Compound & Space group & System & Method & Vacuum work function [eV] \\
\hline
Zr2TaOs5B2 & P4/mbm & (301) surface & ML-DFT (r2SCAN) & 4.35 \\
Sn2Al3Fe3(01-1) & #2 & - & ML-DFT (r2SCAN) & 4.33 \\
Mo3N(111) & #38 & - & ML-DFT (r2SCAN) & 4.47 \\
Li6Y5(10-11) & #166 & - & ML-r2SCAN+rVV10 & 3.03 \\
Al3Zn13(010) & #38 & - & ML-DFT (r2SCAN) & 4.34 \\
VNIr2Si2(10-1) & #11 & - & ML-DFT (PBEsol) & 4.72 \\
NiSi3(116) & #139 & - & ML-DFT (LDA) & 4.85 \\
Ge3Pt2O(210) & #213 & - & ML-DFT (r2SCAN) & 4.67 \\
Ti5Cu & Fd-3m & (100) surface & ML-DFT (r2SCAN) & 3.69 \\
Ga2Cu2La(111) & #129 & - & ML-DFT (PBEsol) & 3.78 \\
W16V2Nb7Mn3(113) & #123 & - & ML-DFT (r2SCAN) & 4.31 \\
Y4Ge7(100) & #99 & - & ML-DFT (r2SCAN) & 3.88 \\
SnPdBaSb(010) & #63 & - & ML-r2SCAN+rVV10 & 4.35 \\
Pd2NiSi3(102) & #62 & - & ML-DFT (r2SCAN) & 4.74 \\
TaNb6Mo2 & C2/m & (100) surface & ML-DFT (r2SCAN) & 3.93 \\
Pd2BaPb3 & P6/mmm & (10-10) surface & ML-DFT (r2SCAN) & 2.98 \\